Estimates, from a fitted model

For each compound: ML-estimated band-gap energy [eV]; ML-estimated T_m [K]
Cs2Pd0.06Pt0.94Br6 (Fm-3m): 1.72 790
Cs1 F6 Mn1 Tl1: 2.69 810
Si2.95C0.05N4: 5.32 2200
cubic Cs2AgBiCl4.48I1.52 (Fm-3m, #225): 2.45 790
Ag2 Bi2 S6 Si1: 1.46 1000
Co2 O30 Ta11: 3.10 1900
Ca0.9Ba0.1N6: 4.54 810
Ho1 O6 Sr2 Ta1: 4.62 2900
BiSb0.95Ta0.05Te3: 0.19 860
Fe0.9Ba0.1Se2: 0.72 1200
ZnIn2Te2.14Se1.86: 1.57 1200
InP0.98N0.02: 1.24 1300
Rb4IrW3F24: 2.76 620
potassium auride: 1.78 900
Al2 Cs1 F7: 10.91 930
Ba3 Cu2 O5 S2 Sc2: 3.00 1800
Gd0.22Sc1.78Se3: 1.25 1700
Zn0.56Mn0.44Te: 2.04 1300
Ba0.9Sr0.1ClI: 5.83 1000
O14 P4 Rb2 Sr3: 6.78 1400
O3 Pt1 Ti1: 1.61 1600
MgGe1.9Si0.1S5: 3.09 970
SrN1.6B0.4H6O9: 4.40 570
Ba1 Co4 S7: 0.78 1400